Every entry in this file is a machine-learned estimate of what the listed functional would return, not a calculated or measured result. Some random noise has been added.

Turning to an overlayer of Ag(001) on W2C(111) with 9.2 atoms/nm² of nitrogen at the buried interface (remark: not checked against measurements), the ML-predicted r2SCAN relaxed separation work amounts to 1.03 J/m^2.
The entry for a complex of one vacancy and two P and two B on adjoining lattice sites in diamond cubic Si (Fd-3m) records the ML-predicted HSE06 total complex binding energy (summed formation energies of the neutral constituents minus that of the neutral cluster) as 5.1 eV.
For the Mg (hcp)/Si(111) interface with the Sc_i defect (remark: an idealized interface), we find the ML-predicted r2SCAN dopant segregation energy (positive if the dopant prefers the semiconductor interior to every interface site) to be -0.4 eV.
For diamond-cubic Ge (Fd3̄m) containing interstitial copper attached to the vacancy-centred B3V cluster, the capture energy (drop in energy on adding one neutral interstitial to the neutral cluster) at the ML-predicted HSE06 level of theory is about 2.53 eV.
Based on ML-predicted HSE06, the total association energy (energy released when the vacancy and all dopants come together, all species neutral) for the dopant-decorated vacancy SnBi2V in diamond cubic Si (Fd-3m) is estimated at 4.2 eV.
Here the dopant segregation energy (best interface site relative to the semiconductor interior, negative if the interface is preferred) for an extra hydrogen atom between lattice sites at the Si(111) face beneath a layer of Ga (remark: an idealized interface) is given by ML-predicted r2SCAN as -0.9 eV.
We report the ML-predicted HSE06 binding energy (positive if they attract) (between neutral defects) for a vacancy of Te next to interstitial Pd in zinc-blende CdTe (F-43m) as about 1.40 eV.
Applied to an indium–oxygen defect pair (In_Ge–O_Si) in zinc-blende Si0.5Ge0.5 (ordered arrangement of the alloy atoms), ML-predicted HSE06 gives the pair binding energy (neutral defects, energy cost of separating the pair) as 1.8 eV.
In the case of a Si-site vacancy neighboring In replacing Si in orthorhombic disilicon dinitride oxide (Cmc21, No. 36), the binding energy E_b (neutral pair from neutral constituents, isolated defects minus complex) from ML-predicted HSE06 is 3.16 eV.
The short answer is that the ML-predicted HSE06 binding energy of the complex (neutral pair from neutral constituents, positive if bound) for a hydrogen–sulfur defect pair (H_O–S_O) in quartz (silicon dioxide) (P3₂21) is 0.7 eV.
In ML-predicted HSE06, the total binding energy associated with the P2InV complex in diamond cubic Si (Fd-3m) (remark: all defects neutral) is 5.2 eV.
The short answer is that the ML-predicted HSE06 pair binding energy for substitutional chlorine on the S site adjacent to an adsorbed sodium atom in monolayer WS2 (remark: all defects neutral) is 1.24 eV.
For interstitial carbon at the junction of PdSi and Ge(001) (remark: an idealized interface), the interface segregation energy (referenced to the dopant inside the semiconductor, negative if the best interface site attracts it) at the ML-predicted r2SCAN level of theory is -2.55 eV.
System: a substitutional Nb impurity at the Hf site paired with an interstitial Cu atom in ferroelectric orthorhombic HfO2; functional: ML-predicted HSE06; binding energy E_b for neutral pair from neutral constituents (energy released on pairing): 0.6 eV.
The neutral-interstitial binding energy obtained with ML-predicted HSE06 for the defect in diamond cubic Si made by adding the hafnium interstitial to a cluster of three Al substituted next to a vacancy is 1.7 eV.
